Estimates for ideal, clean interfaces

ML-r2SCAN+rVV10 predicts that the Ca(001)–rutile-type GeO$_{2}$(110) interface (remark: this method failed a lab check: a work of adhesion's change between two substrates) has a work of separation of 2.59 J/m².
ML-r2SCAN+rVV10 gives Pnma Sb2Se3(101) on R-3m KTbS2(10-14) a work of separation of 0.36 J/m².
ML-r2SCAN+rVV10 gives CsCl-type PrHg(111) on tetragonal Ag$_{4}$SiO$_{4}$(110) (remark: this method failed a lab check: work of separation) a work of separation of 2.8 J/m².
ML-r2SCAN+rVV10 predicts that SiO$_{2}$(001) [P4$_{1}$2$_{1}$2] on cubic RbCl(100) has a work of separation of 0.66 J/m².
ML-r2SCAN+rVV10 predicts that hexagonal AuSn(0001) on tetragonal Hf$_{5}$Te$_{4}$(110) has a work of separation of 1.36 J/m².
ML-r2SCAN+rVV10 gives Pm-3m ZrIr3(111) on I4/mcm Hf2Ge(112) a work of separation of 4.55 J/m².
ML-r2SCAN+rVV10 predicts that cubic CoGa(110) on orthorhombic LaAsTe(001) (remark: this method failed a lab check: work of separation) has a work of separation of 1.4 J/m².
ML-r2SCAN+rVV10 predicts that V(110) on Ti-ended Ti3SiC2(0001) (312 MAX structure) (remark: this method has passed no lab check, and failed one on pairs that react) has a work of separation of 4.43 J/m².
ML-r2SCAN+rVV10 gives tetragonal Sn(110) on hexagonal Ni$_{3}$N(11$\bar{2}$1) a work of separation of 2.73 J/m².
ML-r2SCAN+rVV10 predicts that Im-3m W(111) on P63/mmc Ho(10-10) has a work of separation of 3.86 J/m².
ML-r2SCAN+rVV10 gives Pnma Co2Si(100) on P-6m2 MoC(10-10) a work of separation of 4.96 J/m².
ML-r2SCAN+rVV10 predicts that fluorite ThO$_{2}$(111) on cubic ZnSe(111)A has a work of separation of 0.88 J/m².